Neural-network predictions (not calculations).

ML-DFT-PBEsol run on LaYGa6 (P-6m2) finished: elastic modulus (E) = 109 GPa
ML-r2SCAN+rVV10 run on Np5Sb3O (P63/mcm) finished: elastic modulus (E) = 105 GPa